Estimates for ideal, clean interfaces

[estimated r²SCAN+rVV10] Na₂HgO₂ (001) (I4/mmm) with a TbN (100) (Fm-3m) overlayer: work of separation = 1.55 J/m²
[estimated r²SCAN+rVV10] Si (100) (Fd-3m) with a HgPo (100) (Fm-3m) overlayer (remark: this method failed a lab check: work of separation): work of separation = 1.47 J/m²
[estimated r²SCAN+rVV10] Pm-3m ThRh3(100) on Pm-3m HfRu(100): work of separation = 6.03 J/m²
[estimated r²SCAN+rVV10] Bi₂Se₃ (0001) (R-3m) with a CdS (0001)A (P6₃mc) overlayer: work of separation = 0.28 J/m²
[estimated r²SCAN+rVV10] YSb (100) (Fm-3m) with a Ba₃SnO (100) (Pm-3m) overlayer: work of separation = 0.96 J/m²
[estimated r²SCAN+rVV10] Pm-3m Ca3SnO(100) on F-43m ErAuSn(110): work of separation = 1.31 J/m²
[estimated r²SCAN+rVV10] film of CuAu (101) on W-terminated CuAl2-structured W₂B (001) (remark: this method has passed no lab check, and failed one on pairs that react): work of separation = 4.17 J/m²
[estimated r²SCAN+rVV10] ScS (100) (Fm-3m) with a Ba₃SnO (110) (Pm-3m) overlayer: work of separation = 0.43 J/m²
[estimated r²SCAN+rVV10] AgGaTe₂ (110) (I-42d) with a Hf₂S (0001) (P6₃/mmc) overlayer (remark: this method failed a lab check: work of separation): work of separation = 2.44 J/m²
[estimated r²SCAN+rVV10] LaN (100) (Fm-3m) with a CrB₄ (101) (Pnnm) overlayer (remark: this method failed a lab check: work of separation): work of separation = 1.87 J/m²
[estimated r²SCAN+rVV10] DyCl₃ (001) (Cmcm) with a NbIr (101) (P4/mmm) overlayer (remark: this method failed a lab check: work of separation): work of separation = 1 J/m²
[estimated r²SCAN+rVV10] Al (100) (Fm-3m) with a WB (112) (I4₁/amd) overlayer: work of separation = 3.07 J/m²
[estimated r²SCAN+rVV10] TlF (100) (Pbcm) with an AlGaN₂ (100) (Pmc2₁) [wurtzite (11-20)] overlayer: work of separation = 0.58 J/m²
[estimated r²SCAN+rVV10] HfS₂ (0001) (P-3m1) with a Pt₃Ge₂ (001) (Pnma) overlayer (remark: this method failed a lab check: work of separation): work of separation = 0.34 J/m²
[estimated r²SCAN+rVV10] Pm-3m ScRh3(100) on Fd-3m Ge(110) (remark: this method failed a lab check: work of separation): work of separation = 4.21 J/m²
[estimated r²SCAN+rVV10] Bi₂GeO₅ (110) (Cmc2₁) with a LaRu₂ (100) (Fd-3m) overlayer (remark: this method failed a lab check: work of separation): work of separation = 2.92 J/m²
[estimated r²SCAN+rVV10] film of Sr (111) on Y-terminated aluminium diboride-structured YB₂ (0001) (remark: this method has passed no lab check, and failed one on pairs that react): work of separation = 1.1 J/m²
[estimated r²SCAN+rVV10] Rb₂P₃ (111) (Fmmm) with a Cr₃C (001) (Pnma) overlayer (remark: this method failed a lab check: work of separation): work of separation = 1.94 J/m²
[estimated r²SCAN+rVV10] Pm-3m NbO(100) on R-3m HgIn(10-14): work of separation = 2.39 J/m²
[estimated r²SCAN+rVV10] SnF₄ (001) (I4/mmm) with a Ba₂Nb₅O₉ (001) (P4/mmm) overlayer (remark: this method failed a lab check: work of separation): work of separation = 1.72 J/m²
[estimated r²SCAN+rVV10] Bi (0001) (R-3m) with a PrB₆ (111) (Pm-3m) overlayer: work of separation = 0.5 J/m²
[estimated r²SCAN+rVV10] Pd (110) (Fm-3m) with a PrPt₂ (110) (Fd-3m) overlayer: work of separation = 3.98 J/m²
[estimated r²SCAN+rVV10] Ag₂F (01-11) (P-3m1) with a Sc₅Ge₃ (10-10) (P6₃/mcm) overlayer: work of separation = 3.44 J/m²
[estimated r²SCAN+rVV10] film of Hf (0001) on FeSi-structured RhSi (001) (remark: this method has passed no lab check, and failed one on pairs that react): work of separation = 4.03 J/m²
[estimated r²SCAN+rVV10] ZrB₂ (11-20) (P6/mmm) with a LuMg (100) (Pm-3m) overlayer: work of separation = 3.86 J/m²
[estimated r²SCAN+rVV10] SrTe (100) (Fm-3m) with a CaPtO₃ (001) (Cmcm) overlayer: work of separation = 1.02 J/m²
[estimated r²SCAN+rVV10] P4/mmm NbRu(101) on C2 Ni5Ge3(100): work of separation = 4.36 J/m²
[estimated r²SCAN+rVV10] Ir₃Si₄ (100) (Pnma) with a Mo₂N (001) (I4₁/amd) overlayer: work of separation = 3 J/m²
[estimated r²SCAN+rVV10] Li₂Se (111) (Fm-3m) with a PdAs₂ (111) (Pa-3) overlayer (remark: this method failed a lab check: work of separation): work of separation = 0.87 J/m²
[estimated r²SCAN+rVV10] NbAs₂ (20-1) (C2/m) with a Mo₅Ge₃ (110) (I4/mcm) overlayer: work of separation = 2.82 J/m²
[estimated r²SCAN+rVV10] P6/mmm TaB2(0001) on I4/mcm Ir3Si(001): work of separation = 6.82 J/m²
[estimated r²SCAN+rVV10] Ho₂O₂Se (01-11) (P-3m1) with a CaHBr (001) (P4/nmm) overlayer: work of separation = 0.3 J/m²